Machine-learning estimates, not calculations

crystal	space group	case	method	remark	result
aluminium nitride (AlN)	-	complex formed by a substitutional Mn impurity at the Al site and a substitutional Ag impurity at the Al site	ML-HSE06 hybrid DFT	shallow levels aren't counted	(0/-) acceptor level below the conduction band 3.88 eV
α-aluminum(III) oxide	R-3c, No. 167	complex formed by a substitutional S impurity at the O site and a substitutional N impurity at the O site	surrogate HSE06 hybrid DFT	shallow levels aren't counted	(4+/3+) transition level below the conduction band 7.74 eV
4H-SiC	P63mc	B on C's site next to Zn on C's site	ML-predicted HSE06 hybrid DFT	shallow levels aren't counted	(2-/3-) triple acceptor level below the conduction band 0.55 eV
baddeleyite-type hafnium(IV) oxide	-	complex formed by a Co interstitial defect and a substitutional Si impurity at the Hf site	ML-HSE06 hybrid DFT	shallow levels aren't counted	(3+/2+) triple donor level below the conduction band 4.15 eV
ceria (ceric oxide)	Fm-3m, No. 225	complex formed by a Ni interstitial defect and a substitutional Al impurity at the Ce site	ML-predicted HSE06 hybrid DFT	shallow levels aren't counted	(3+/+) transition level below the conduction band 2.37 eV